crystal & space group & functional & phonon free energy at 298 K [meV per atom] \\
\hline
KBaYMoO6 & F-43m & ML-DFT (r2SCAN) & 19 \\
Hf4V4N7 & Amm2 & ML-DFT (r2SCAN) & 42 \\
Cs3YBi2 & Ibam & ML-r2SCAN+rVV10 & -99 \\
Ni3HgTe4 & P-43m & ML-r2SCAN+rVV10 & -50 \\
Mg5MnHgPS9 & P212121 & ML-r2SCAN+rVV10 & 0 \\
Be2Sn2As3Sb & C2 & ML-DFT (r2SCAN) & -6 \\
Mg9Mn10P7O43 & C2/c & ML-r2SCAN+U+rVV10 & 62 \\
La3Sc3C6N14 & R3 & ML-DFT (r2SCAN) & 73 \\
B2TeS2 & I41md & ML-DFT (r2SCAN) & 45 \\
SrCaCoF6 & P-31c & ML-r2SCAN+U & 3 \\
Ba2TiSe4 & P21/m & ML-r2SCAN+rVV10 & -50 \\
MgZnO2 & Pna21 & ML-DFT (r2SCAN) & 43 \\
Gd2Mo3O12 & Pbcn & ML-DFT (r2SCAN) & 25 \\
LiNO3 & P3 & ML-DFT (r2SCAN) & 76 \\
PdNiF6 & P21/c & ML-r2SCAN+rVV10 & 29 \\
Tl2U2S7 & P-3 & ML-DFT (r2SCAN) & -41 \\